Estimates, from a fitted model

# ML-estimated bandgap [electronvolts]
P2/c Cs2Mg3S4: 4.34
BaLa4Nb2O12: 3.98
Sm0.3Sr0.7MnO3: 1.57
CdMgSe2: 2.80
CsGa2NaSe4: 2.75
K4Se14Zr3: 1.88
P2_1/c ZrO1.98S0.02: 5.25
Pmn2_1 Cu8Si0.96Ge0.04S6: 1.84
Bi2Li2SiTe6: 0.42
Pnma LuSeCl0.75Br0.25O3: 4.90
Ni0.25Cu0.75P2O6: 3.30
MnV2S6: 0.70
Sm3Sb0.94Bi0.06O7: 4.09
NaGdTe0.01S1.99: 3.64
SrCa6Te2O13: 4.36
Br2O8W: 3.85
Gd2O7Pd2 pyrochlore: 1.54
CoO2Sc: 2.60
Cd0.98Hg0.02Cr2S4: 1.59
Y2NBr3: 3.02
I-42m CdSe4SnTl2: 1.19
AgCuHfS3: 1.53
erbium niobate (ErNbO4): 4.95
Tl3Cr3GeTe8: 0.16